CdTe(001) with a La3In overlayer
functional: ML-r²SCAN with HSE06 band edges
remark: this method failed a lab check
electron Schottky barrier: -0.21 eV

ZnCa8N6 (P6_3/mcm, #193)
functional: ML-r²SCAN
G: 34.7 GPa